formula, functional, remark, E-modulus [GPa]
"Zn–Sn–W–O glass (27.9 at.% Zn, 10.8 at.% Sn, 2.9 at.% W and 58.3 at.% O)", ML-r2SCAN+rVV10, a learned potential made the glass, 101
amorphous S87Zr13 oxide, ML-r2SCAN+rVV10, a learned potential made the glass, 47.4